Surrogate-model predictions

With surrogate HSE06, we obtain for phosphorus replacing a nitrogen atom paired with tin on the gallium site in wurtzite GaN an association energy for P_N(0) + Sn_Ga(+1) → P_N–Sn_Ga(+1) of -0.06 eV.
Calculations on Li on B's site next to a vacancy of B in bulk hexagonal BN with surrogate HSE06 yield a binding energy (positive if they attract) (Li_B(0) + v_B(-1) → Li_B–v_B(-1)) of 3.43 eV.
With ML-predicted HSE06, we obtain for the first-neighbour pair formed by a single Zr atom replacing Ti and N on the O sublattice in tetragonal SrTiO3 (remark: shallow levels aren't counted) a thermodynamic charge transition level (+3/+2) from the valence band of 1.44 eV.
Calculations on C on Si's site next to Sb on Si's site in beta-Si3N4 [P63/m] with ML-HSE06 (remark: shallow levels aren't counted) yield a +1/-1 level, VBM-referenced of 3.21 eV.
With ML-r2SCAN, we obtain for the La_N–V_N complex in WC-type TaN a rate-limiting migration barrier of 4.73 eV.
Calculations on Fe on interstitial sites with charge +1 in AlN (wurtzite) with ML-estimated r2SCAN yield a migration barrier of 1.22 eV.
Calculations on substitutional Zr on the Mo sublattice paired with an extra, interstitial Mn atom in bulk 2H-MoS2 with estimated HSE06 yield an equilibrium binding energy at the conduction band's bottom of 1.03 eV.
Calculations on Mg on Si's site next to interstitial O in zinc-blende SiGe [F-43m] (an ordered alloy) with estimated HSE06 yield a fixed-charge binding energy (q = -1) of 0.49 eV.
Calculations on As on Ga's site next to Ta on Ga's site in zinc-blende GaAs with surrogate HSE06 (remark: shallow levels aren't counted) yield a location of ε(+3/+2) above the valence band edge of 0.06 eV.
With ML-estimated HSE06, we obtain for one Mn atom in place of a host Y atom adjacent to a single C atom replacing O in bixbyite Y2O3 (remark: shallow levels aren't counted) a transition level above valence band (-1/-2) of 3.99 eV.
With ML-predicted HSE06, we obtain for the P_Si substitutional defect directly beside the Co interstitial in silicon a binding energy (positive if they attract) (P_Si(+1) + Co_i(0) + e⁻ → P_Si–Co_i(0)) of 0.24 eV.
With ML-HSE06, we obtain for a complex of Zr at a site normally held by Zn and the Se-on-O substitution at nearest-neighbour separation in B4 ZnO a binding energy (attraction positive) for Se_O(0) + Zr_Zn(+2) → Se_O–Zr_Zn(+2) of -0.12 eV.
With estimated HSE06, we obtain for the Be-on-Al substitution immediately neighbouring Ca on the Al sublattice in α-Al2O3 a reaction energy gain for Be_Al(0) + Ca_Al(-1) → Be_Al–Ca_Al(-1) of 0.65 eV.
With estimated HSE06, we obtain for a vacancy on the Si sublattice adjacent to the Co_i defect in 4H-SiC [P63mc] an association energy for v_Si(-2) + Co_i(+1) → v_Si–Co_i(-1) of 4.02 eV.
With ML-predicted HSE06, we obtain for the Sr_Zn-V_Zn pair in charge state -2 in ZnSe [F-43m] (zinc-blende) a migration barrier of 1.84 eV.
With estimated HSE06, we obtain for a substitutional S atom paired with an interstitial vanadium atom in cubic diamond (C) a pairing energy for S_C⁰ + vanadium_i⁻¹ -> (S_C-vanadium_i)⁻¹ (energy released on pairing) of 3.48 eV.
Calculations on substitutional Si on the Zr site next to the C-on-Zr substitution in monoclinic ZrO2 [P21/c] with surrogate HSE06 yield a binding energy associated with C_Zr(+1) + Si_Zr(+1) → C_Zr–Si_Zr(+2) of 1.06 eV.
With surrogate HSE06, we obtain for the As_O-La_Sc complex in bixbyite Sc2O3 a fixed-charge binding energy for As_O(-1) + La_Sc(0) → As_O–La_Sc(-1) of 0.25 eV.
Calculations on Hf on Al's site next to interstitial Co in zinc-blende AlAs with ML-estimated HSE06 yield a binding energy (positive if they attract) (Hf_Al(0) + Co_i(0) → Hf_Al–Co_i(0)) of 0.51 eV.
Calculations on the Sn_Si substitutional defect with the C-on-O substitution as its nearest neighbour in Si2N2O [Cmc21] with surrogate HSE06 yield a binding energy of the +2 complex of 1.2 eV.
With ML-predicted HSE06, we obtain for a single Ga atom replacing Ge in the first coordination shell of an extra Fe atom between lattice sites in rutile GeO2 a fixed-charge binding energy for Ga_Ge(-1) + Fe_i(+1) → Ga_Ge–Fe_i(0) of 0.61 eV.
With ML-predicted HSE06, we obtain for Ga on the In site next to a Be_i interstitial in bixbyite In2O3 [Ia-3] a binding energy when E_F lies at the host's own trapped hole's level of 0.28 eV.
Calculations on one F atom in place of a host O atom immediately neighbouring Ti occupying one Al site in rhombohedral LaAlO3 [R-3c] with surrogate HSE06 (remark: shallow levels aren't counted) yield a +1/0 level, VBM-referenced of 5.31 eV.
With surrogate HSE06, we obtain for one Sr atom in place of a host Si atom and one Zr atom in place of a host Si atom on neighbouring sites in α-quartz SiO2 an energy released by the reaction Sr_Si(-1) + Zr_Si(0) → Sr_Si–Zr_Si(-1) of 0.53 eV.
Calculations on carbon replacing sulfur next to a vanadium interstitial in tungstenite (S2W) [P63/mmc, No. 194] with surrogate DFT-HSE06 yield a pairing energy (isolated defects minus complex) for (C_S–vanadium_i)^0 formed from C_S^-1 + vanadium_i^+1 of 2.32 eV.
Calculations on the Ti_Zn-Co_i pair in zinc-blende ZnTe with surrogate HSE06 yield a binding energy associated with Ti_Zn(0) + Co_i(0) → Ti_Zn–Co_i(0) of 0.52 eV.
Calculations on a nearest-neighbor pair of Sr in place of one In atom and a C_As substitution in CuAu-I ordered InGaAs2 [P-4m2] (an ordered alloy) with surrogate HSE06 yield a binding energy, neutral complex from neutral partners of 0.16 eV.
Calculations on B on Be's site next to B on Be's site in wurtzite BeO with ML-predicted HSE06 yield a complex binding energy with E_F at the valence band's top of -0.72 eV.
With ML-predicted HSE06, we obtain for a nearest-neighbor pair of interstitial Co and Se on the O site in monoclinic HfO2 [P21/c] an association energy for Se_O(0) + Co_i(+1) → Se_O–Co_i(+1) of 0.39 eV.
Calculations on interstitially diffusing Co, q = +3 in YF3 (orthorhombic) with estimated r2SCAN yield a migration energy of 2.07 eV.
With ML-r2SCAN, we obtain for Nb on Zn moving with a neighbouring V_Zn, q = +1 in ZnS (zinc-blende) a migration barrier of 1.69 eV.
With estimated HSE06, we obtain for Cd on Hf's site next to interstitial H in HfZrO4 [Pc] (an ordered alloy) a binding energy of the neutral pair of 4.85 eV.